Re(0001) deposited on Sn-terminated Zr2SnC(0001) by ML-r²SCAN+rVV10 (remark: this method failed a lab check) -> ideal work of separation (W_sep) 3.37 J m⁻²
CsNdMo2O8 [P-3m1] by ML-DFT-r2SCAN (remark: 4f levels left out) -> estimated electronic band gap 4.62 eV